Surrogate-model predictions for real and hypothetical materials (not calculations).

Compound  Symmetry  Method  Least unscreened plasma energy over polarisations [eV]
Sr4Li8Ge3Pd9  P-62m, hexagonal  ML-DFT-r2SCAN  2.35
Bi3Pt  I4/mmm, tetragonal  ML-DFT-r2SCAN  4.85
WRuCr2  Cmcm, orthorhombic  ML-DFT-r2SCAN  2.84
YMg2Zn2  I4/mmm, tetragonal  ML-DFT-r2SCAN  5.71